These calculated values have been blurred a little, so none is exact.

The approximate HSE06 with spin–orbit coupling result for the electron barrier height shift of Sn replacing Ge in layer 1 at an amorphous Ti₀.₆₂(Si,Ge)0.38 contact to Si₀.₅Ge₀.₅ (sample 3, site 3, nearest neighbours: 3 Ti, 1 Ge, 2 Si) is 0.22 eV.
Method: approximate PBE0; property: E_bind (positive = bound) for (Lu_Hf–Nb_Hf)[-1] from Lu_Hf[-1] + Nb_Hf[0]; structure: Lu on Hf's site next to Nb on Hf's site in monoclinic HfO2 (P21/c); value: about 0.05 eV.
For the three-dimensional migration energy for N migration by the interstitial mechanism in BAs (F-43m, zinc-blende, charge -1), the approximate r2SCAN meta-GGA value is about 1.6 eV.
In the approximate r2SCAN meta-GGA description of Sn incorporated on Ge or Si sites at the boundary between the Si₀.₅Ge₀.₅ layer and the underlying Si(111) (0.65·10¹⁴ at./cm²) (remark: the alloy is an ordered stand-in), the bulk-to-interface segregation energy ΔE_seg (Si₀.₅Ge₀.₅ bulk reference) is -0.05 eV.
